{"compound": "La2Cd3W8Se19", "space_group": "Cmm2", "system": "neutral Se vacancy, Se-rich", "method": "ML-r2SCAN+rVV10", "E_form [eV]": 3.0}